Estimates from a network trained on simulations for materials that may not exist (not first-principles results)

Crystal  Method  Remark  Hole barrier from the first layer into the second [eV]
junction between In0.1875Al0.125Ga0.6875N and GaN on a (0001) AlN substrate  ML-HSE06 + spin-orbit coupling  this method failed a lab check  0.2
junction between Zn0.875Hg0.125Te and In0.8125Al0.1875As0.875Sb0.125 on a (001) GaSb substrate  ML-HSE06 + spin-orbit coupling  this method failed a lab check  0.0
junction between In0.25Ga0.75As0.125Sb0.875 and GaSb0.75As0.25 on a (001) GaSb substrate  ML-HSE06 + spin-orbit coupling  this method failed a lab check  0.0
junction between InAs and In0.1875Al0.375Ga0.4375Sb on a (110) GaAs0.4375Sb0.5625 substrate  ML-HSE06 + spin-orbit coupling  this method failed a lab check  -0.6
junction between GaP0.5As0.5 and Al0.8125Ga0.1875As0.6875Sb0.3125 on a (001) GaSb substrate  ML-HSE06 + spin-orbit coupling  this method failed a lab check  0.2
junction between Si and Al0.75In0.25As on a (001) Si0.375Ge0.625 substrate  ML-HSE06 + spin-orbit coupling  this method failed a lab check  0.1
In0.0625Ga0.9375P/MgS0.5625Se0.125Te0.3125 on InP(001)  ML-HSE06 + spin-orbit coupling  this method failed a lab check  0.9
junction between In0.625Al0.25Ga0.125P and MgSe0.75S0.25 on a (001) GaAs substrate  ML-HSE06 + spin-orbit coupling  this method failed a lab check  1.3
junction between Ga0.125In0.875As and GaSb0.125As0.875 on a (110) InAs substrate  ML-HSE06 + spin-orbit coupling  this method failed a lab check  -0.3
junction between In0.75Al0.1875Ga0.0625As and CdSe on a (001) InAs substrate  ML-HSE06 + spin-orbit coupling  this method failed a lab check  0.7
In0.5625Ga0.4375Sb/In0.4375Al0.5625Sb on Hg0.3125Cd0.6875Se(110)  ML-HSE06 + spin-orbit coupling  this method failed a lab check  0.3
junction between Ga0.6875In0.3125As and Al0.875Ga0.125As0.625Sb0.375 on a (001) InP substrate  ML-HSE06 + spin-orbit coupling  this method failed a lab check  0.1